Estimates from a network trained on simulations for materials that may not exist (not simulated directly).

ML-r2SCAN run on La8Y3Si3Rh in I4mm finished: bulk modulus B = 44.4 GPa
ML-r²SCAN+rVV10 run on C16H6S6 in C2/c finished: bulk modulus B = 13.6 GPa